| Formula | Symmetry | Functional | Result |
|---|---|---|---|
| Mn2WO7 | #107 | ML-r²SCAN+rVV10 | density 6.2 g/cm^3 |
| Ti2InSi | #11 | ML-r2SCAN meta-GGA | DOS at the Fermi level 0.53 per eV per atom |
| MgPdCuGa | F-43m | ML-r2SCAN meta-GGA | interband part of Im ε(ω) at a photon energy of 0.5 eV 25 |
| Zr3Mg3Ir2Ga | #115 | ML-r2SCAN meta-GGA | ε1 at 633 nm 0 |